Predictions of a model fitted to DFT for possibly hypothetical materials (not first-principles results).

Compound & Symmetry & Functional & Estimated E_gap [eV] \\
\hline
ScRuNOF6 & Imm2, no. 44 & ML-HSE06 & 3.74 \\